Estimates, from a fitted model

ML-estimated bandgap [electron volts]:
CsAlS₂: 4.7
BaNb₂P₁.₉₂As₀.₀₈O₁₁: 3.5
Ge₀.₂₄Ba₀.₇₆S: 2.8
FeGa2.72Al0.28 (P42/mnm): 0.41
LuIn3S5.4O0.6: 1.8
Zn₀.₉S₀.₇Ga₀.₁P₀.₃: 2.5
PbSe₀.₄O₀.₆: 0.8
Ti₂S₂Fe₂O₅: 1.2
K₀.₀₆Na₁.₉₄Ge₂ZnSe₆: 2.4
LaH2.55F0.45: 2.3
Cs₂NaIn₀.₁Sc₀.₉I₆: 2.8
RbAlCl₄: 7.3
WSe1.95Te0.05: 1.5
HgMg₂S₃: 2.9
Co₁.₇₅Zn₀.₂₅O: 1.5
Rb₀.₉₉Nd₂Cs₀.₀₁CuS₄: 1.9